Crystal & Functional & Band offset VBM(film) − VBM(substrate) [eV] \\
\hline
Li3Sb (110)/Cu2ZnGeS4 (001) heterojunction & ML-r²SCAN+rVV10 with HSE06 band edges & 1.0 \\